# Output of a DFT surrogate for known or invented materials (not calculations)

Compound & Space group & System & Functional & Remark & Result \\
\hline
BaTaO2N & Pmc21 & - & ML-DFT (r2SCAN) & - & CBM effective mass 0.60 m0 \\
Zn₂Au₇La₂ & Cm, no. 8 & - & ML-DFT (r2SCAN) & - & predicted bandgap energy 0.00 eV \\
In0.4375Al0.5Ga0.0625Sb/In0.3125Al0.375Ga0.3125As on InP(001) & - & - & ML-HSE06+SOC & this method failed a lab check & conduction band discontinuity ΔE_c (positive if higher in the second layer) -0.42 eV \\
PuRb₅O₆ (100) surface & C2/m, no. 12 & - & ML-DFT (r2SCAN) & - & valence band maximum below the vacuum level 2.64 eV \\
Na4Mg4In4SeS8O3 & R3m & - & ML-hybrid DFT (HSE06) & - & predicted bandgap energy 2.31 eV \\
GaRh & Pm-3m & (211) surface & ML-DFT (r2SCAN) & - & surface energy σ 1.43 J/m2 \\
RhCa₂Si & Pmc2₁, no. 26 & - & ML-DFT (r2SCAN) & - & heat of formation -0.64 eV per atom \\
amorphous Hf50Zr38Ti12 oxide & - & - & ML-r2SCAN with HSE06's shift & a learned potential made the glass; this method failed a lab check & predicted optical band gap E_g from the Tauc plot 4.45 eV \\
Au₄PtTl₃ (111) surface & P4/mmm, no. 123 & - & ML-DFT (r2SCAN) & - & E_vac − E_F 4.09 eV \\
InPb₂TlSe₄ & C2/m, no. 12 & - & ML-r2SCANh & - & predicted bandgap energy 0.90 eV \\
CoTa₈Si₃ (110) surface & P4/nnc, no. 126 & - & ML-DFT (r2SCAN) & - & E_vac − E_F 4.13 eV \\
B₂S₂O₉ & C2, no. 5 & - & ML-r2SCAN+rVV10 & - & hole mass 6.9 m0 \\